Estimated by a model fitted to DFT

1. cubic YH2 (111) deposited on rock-salt HgPo (100): estimated r2SCAN+rVV10 interface separation energy 1.83 J/m²
2. tetragonal Cu2CdSiTe4 (110) deposited on cuprite Cu2O (110): estimated r2SCAN+rVV10 interface separation energy 1.15 J/m²
3. fcc Au (110) deposited on orthorhombic Li2PdO2 (011): estimated r2SCAN+rVV10 (remark: this method failed a lab check: work of separation) interface separation energy 1.01 J/m²
4. hexagonal WB2 (0001) deposited on orthorhombic RuGa2 (111): estimated r2SCAN+rVV10 (remark: this method failed a lab check: work of separation) interface separation energy 3.66 J/m²
5. Ni (111)–orthorhombic perovskite-type LaGaO3 (010) interface: estimated r2SCAN+rVV10 (remark: this method failed a lab check: a work of adhesion's change between two substrates) work of interfacial separation per unit area 2.22 J/m²
6. hexagonal LaGa2 (0001) deposited on rhombohedral B (10-11): estimated r2SCAN+rVV10 (remark: this method failed a lab check: work of separation) interface separation energy 3.07 J/m²
7. tetragonal Cu2ZnGeSe4 (001) deposited on rock-salt NaH (100): estimated r2SCAN+rVV10 interface separation energy 0.79 J/m²
8. Cr (110)–C40-type VSi2 (0001) interface: estimated r2SCAN+rVV10 (remark: this method has passed no lab check, and failed one on pairs that react) work of interfacial separation per unit area 4.71 J/m²
9. Pm-3m YbIn(110) on P-3m1 MgI2(0001): estimated r2SCAN+rVV10 (remark: this method failed a lab check: work of separation) interface separation energy 0.35 J/m²
10. fcc Pd (100) deposited on rhombohedral Cs2O (10-14): estimated r2SCAN+rVV10 (remark: this method failed a lab check: work of separation) interface separation energy 1.09 J/m²
11. trigonal Sb2Te (0001) deposited on hexagonal CaAgAs (10-10): estimated r2SCAN+rVV10 (remark: this method failed a lab check: work of separation) interface separation energy 0.86 J/m²
12. zinc-blende AlSb (111)A deposited on zinc-blende ZnTe (111)B: estimated r2SCAN+rVV10 interface separation energy 1.39 J/m²
13. fcc Ni (100) deposited on rhombohedral Ba3W2O9 (01-12): estimated r2SCAN+rVV10 (remark: this method failed a lab check: work of separation) interface separation energy 0.95 J/m²
14. L12 CuAu3 (100) deposited on perovskite CaSnO3 (010): estimated r2SCAN+rVV10 (remark: this method failed a lab check: work of separation) interface separation energy 1.7 J/m²
15. monoclinic TaS3 (10-1) deposited on hexagonal Zn (0001): estimated r2SCAN+rVV10 interface separation energy 0.38 J/m²
16. hexagonal Pm (0001) deposited on tetragonal Zr2Ni (101): estimated r2SCAN+rVV10 interface separation energy 2.79 J/m²
17. trigonal Zr5Te6 (10-11) deposited on hcp Os (10-10): estimated r2SCAN+rVV10 interface separation energy 2.57 J/m²
18. orthorhombic Pt2Ge3 (201) deposited on orthorhombic Sr3GeO (010): estimated r2SCAN+rVV10 (remark: this method failed a lab check: work of separation) interface separation energy 1.54 J/m²
19. P63/mmc Hf2S(10-12) on P6222 NbGe2(0001): estimated r2SCAN+rVV10 interface separation energy 3.39 J/m²
20. P4/mmm BaNb4O6(001) on P63/mmc C(0001): estimated r2SCAN+rVV10 interface separation energy 0.78 J/m²
21. hcp Lu (0001) deposited on tetragonal MoSi2 (101): estimated r2SCAN+rVV10 interface separation energy 3.83 J/m²
22. TiSi2-type RuAl2 (111) deposited on tetragonal AlGaAs2 (100) [zincblende (110)]: estimated r2SCAN+rVV10 interface separation energy 1.64 J/m²
23. hexagonal Pd2Si (10-10) deposited on orthorhombic CaH2 (100): estimated r2SCAN+rVV10 (remark: this method failed a lab check: work of separation) interface separation energy 1.94 J/m²
24. fcc Au (100) deposited on tetragonal Ni3P (110): estimated r2SCAN+rVV10 interface separation energy 2.58 J/m²